Properties predicted by machine learning for real and hypothetical materials (not simulated directly):

ML-r²SCAN+rVV10 with HSE06 band edges predicts that Pmc21 AlInN2(010) [wurtzite (10-10)] on Pm-3m BaSnO3(100) has a valence offset (film less substrate) of 1.25 eV. ML-r²SCAN+rVV10 with HSE06 band edges gives the BP (100)/AlSb (100) heterointerface a valence offset (film less substrate) of -0.09 eV. ML-r²SCAN+rVV10 with HSE06 band edges predicts that the K2PtS2 (011)/CdSnAs2 (110) heterointerface has a valence offset (film less substrate) of -0.23 eV. ML-r²SCAN+rVV10 with HSE06 band edges gives the PbBrF (001)/SrBiO3 (010) heterointerface a valence offset (film less substrate) of -1.41 eV. ML-r²SCAN+rVV10 with HSE06 band edges predicts that the TaBO4 (100)/CsO (011) heterointerface has a valence offset (film less substrate) of -4.20 eV. ML-r²SCAN+rVV10 with HSE06 band edges gives the tetragonal PbTiO3 (210)/BaMoO4 (001) heterointerface a valence offset (film less substrate) of 2.61 eV. ML-r²SCAN+rVV10 with HSE06 band edges gives the AlNbO4 (001)/trigonal La2O3 (0001) heterointerface a valence offset (film less substrate) of -0.90 eV. ML-r²SCAN+rVV10 with HSE06 band edges predicts that the ZnIn2Se4 (100)/RuSe2 (100) heterointerface has a valence offset (film less substrate) of -0.09 eV. ML-r²SCAN+rVV10 with HSE06 band edges gives P-3m1 Pd3P2S8(0001) on Ia-3 Lu2O3(100) a valence offset (film less substrate) of 0.06 eV. ML-r²SCAN+rVV10 with HSE06 band edges predicts that the NaN3 (01-12)/LaYO3 (110) heterointerface has a valence offset (film less substrate) of -0.39 eV. ML-r²SCAN+rVV10 with HSE06 band edges predicts that the InVO4 (011)/B6O (10-11) heterointerface has a valence offset (film less substrate) of -2.40 eV. ML-r²SCAN+rVV10 with HSE06 band edges gives the V2MoO8 (010)/Ca2SnO4 (010) heterointerface a valence offset (film less substrate) of 0.34 eV. ML-r²SCAN+rVV10 with HSE06 band edges predicts that the GaF3 (10-14)/LiBr (100) heterointerface has a valence offset (film less substrate) of -4.52 eV. ML-r²SCAN+rVV10 with HSE06 band edges gives the SnO2 (100)/Sr2NI (0001) heterointerface a valence offset (film less substrate) of -2.34 eV. ML-r²SCAN+rVV10 with HSE06 band edges predicts that the SrBi2O4 (100)/Bi2Al4O9 (100) heterointerface has a valence offset (film less substrate) of 0.22 eV. ML-r²SCAN+rVV10 with HSE06 band edges gives the PbI2 (0001) [4H polytype]/IrF3 (10-11) heterointerface a valence offset (film less substrate) of -0.75 eV.